| Formula | Symmetry | Theory | Remark | Result |
|---|---|---|---|---|
| (310)-oriented Np₂GaGe₂ surface | I4/m | ML-r2SCAN | - | WF 3.63 eV |
| In₀.₁₂₅Al₀.₁₈₇₅Ga₀.₆₈₇₅As/In₀.₁₂₅Ga₀.₈₇₅As₀.₉₃₇₅P₀.₀₆₂₅ heterojunction, coherently strained to (110)-oriented GaAs₀.₇₅P₀.₂₅ | - | ML-HSE06 + SOC | this method failed a lab check | valence band offset ΔEv (positive if lower in In₀.₁₂₅Ga₀.₈₇₅As₀.₉₃₇₅P₀.₀₆₂₅) -0.07 eV |
| SrSnO₃/KₓNa₁₋ₓTaO₃ (x = 0.5) heterojunction, coherently strained to (001)-oriented LaScO₃ | - | an ML model of a dielectric-dependent hybrid + SOC | this method failed a lab check | conduction band offset ΔEc (positive if lower in SrSnO₃) -0.03 eV |
| Ba₂Mg₂(C₂O₄)₃·2H₂O | P2₁/c | ML-HSE06 | - | estimated bandgap energy 5.64 eV |
| YB₂(101̄1) with a Ti(0001) overlayer | - | ML-r2SCAN+rVV10 | this method failed a lab check | work of separation W_sep 3.60 J m-2 |
| amorphous Si₀.₅₅Sr₀.₄₁Ti₀.₀₄OxNy (N/(N+O) = 0.27) | - | ML-HSE06 | a learned potential made the glass | estimated Eg (with band tails) 3.81 eV |
| amorphous Si₀.₅₇Ti₀.₄₃OxNy (N/(N+O) = 0.21) | - | ML-r2SCAN | a learned potential made the glass | estimated Eg (with band tails) 2.12 eV |
| (103)-oriented Y₂NbPd₉ surface | P4/mmm | ML-r2SCAN | - | surface energy per unit area 1.77 J m-2 |